Machine-learning estimates, not calculations

Within ML-HSE06, lithium replacing aluminum complexed with tin replacing aluminum (LiAl–SnAl) in wurtzite aluminum nitride (remark: shallow levels aren't counted) is found to have a (-/3-) level relative to the valence band maximum of 5.41 eV.

Within ML-estimated HSE06, Re on Hf's site next to interstitial N in monoclinic HfO2 [P21/c] (remark: shallow levels aren't counted) is found to have a (2+/+) level relative to the valence band maximum of 2.43 eV.